According to ML-r2SCAN+U, the (010) surface of BaSrFe4O8 (Cmc21) (from the bulk band edges) has an ionisation energy of 6.04 eV.

At the ML-hybrid DFT (HSE06) level, the (0 0 1) facet of SrMnSiS4 (P21/m) (from the bulk band edges) shows an ionisation energy of 5.16 eV.